Calculated results with some random noise added

Compound, Space group, Case, Theory, Result
4H-silicon carbide, No. 186, F atom occupying a C lattice site neighboring C on the Si site, approximate HSE06, binding energy for C_Si^{0} + F_C^{1+} ⇌ (C_Si-F_C)^{1+} (> 0 is attractive) 1.63 eV
monoclinic HfO2, P21/c, Al on Hf's site next to Sn on Hf's site, approximate HSE06, binding energy for Al_Hf^{1-} + Sn_Hf^{2-} ⇌ (Al_Hf-Sn_Hf)^{3-} (> 0 is attractive) 0.82 eV